Task: estimate the ML model of a dielectric-dependent hybrid + SOC result for the Pb₀.₅Ca₀.₅HfO₃/Sr₀.₅Pb₀.₅Zr₀.₂₅Ti₀.₇₅O₃ heterojunction on KTaO₃(001) (remark: this method failed a lab check).
Answer: conduction-band offset (Sr₀.₅Pb₀.₅Zr₀.₂₅Ti₀.₇₅O₃ minus Ca₀.₅Pb₀.₅HfO₃) -1.8 eV

Q: What does an ML model of a dielectric-dependent hybrid + SOC give for the NaTaO₃/PbSnO₃ heterojunction on BiSc₀.₇₅Lu₀.₂₅O₃(001) (remark: this method failed a lab check)?
A: The conduction-band offset (PbSnO₃ minus NaTaO₃) is -0.3 eV.

Task: estimate the ML model of a dielectric-dependent hybrid + SOC result for the Ca₀.₅Sr₀.₅SnO₃/PbSnO₃ heterojunction on SrTiO₃(001) (remark: this method failed a lab check).
Answer: conduction-band offset (PbSnO₃ minus Sr₀.₅Ca₀.₅SnO₃) -0.5 eV

Task: estimate the ML model of a dielectric-dependent hybrid + SOC result for KTa0.25Sb0.75O3/YScO3 on SrTiO3(001) (remark: this method failed a lab check).
Answer: conduction-band offset (YScO₃ minus KTa₀.₂₅Sb₀.₇₅O₃) 3.9 eV

Task: estimate the ML model of a dielectric-dependent hybrid + SOC result for the AgSb₀.₅Nb₀.₅O₃/PbTi₀.₇₅Hf₀.₂₅O₃ heterojunction on SrSnO₃(001) (remark: this method failed a lab check).
Answer: conduction-band offset (PbHf₀.₂₅Ti₀.₇₅O₃ minus AgNb₀.₅Sb₀.₅O₃) -0.1 eV

Task: estimate the ML model of a dielectric-dependent hybrid + SOC result for the β-Ga₁.₅Al₀.₅O₃/β-Al₀.₂₅In₀.₂₅Ga₁.₅O₃ heterojunction on β-Al₀.₅Ga₁.₅O₃(010) (remark: this method failed a lab check).
Answer: conduction-band offset (β-Al₀.₂₅In₀.₂₅Ga₁.₅O₃ minus β-Al₀.₅Ga₁.₅O₃) -0.5 eV

Q: What does an ML model of a dielectric-dependent hybrid + SOC give for the β-Ga₁.₅Al₀.₅O₃/β-Ga₀.₇₅Al₁.₂₅O₃ heterojunction on β-Al₁.₂₅In₀.₂₅Ga₀.₅O₃(001) (remark: this method failed a lab check)?
A: The conduction-band offset (β-Al₁.₂₅Ga₀.₇₅O₃ minus β-Al₀.₅Ga₁.₅O₃) is 0.8 eV.

Task: estimate the ML model of a dielectric-dependent hybrid + SOC result for the Sr₀.₅Pb₀.₅Zr₀.₇₅Hf₀.₂₅O₃/Sr₀.₅Ba₀.₅ZrO₃ heterojunction on KTa₀.₅Nb₀.₅O₃(001) (remark: this method failed a lab check).
Answer: conduction-band offset (Ba₀.₅Sr₀.₅ZrO₃ minus Sr₀.₅Pb₀.₅Zr₀.₇₅Hf₀.₂₅O₃) 0.3 eV